Surrogate-model predictions for possibly hypothetical materials (not calculations)

ML-r2SCAN predicts that PaMn2GaSn in P3m1 has an average linear thermal expansion coefficient at 300 K of 12.9 ×10⁻⁶ K⁻¹.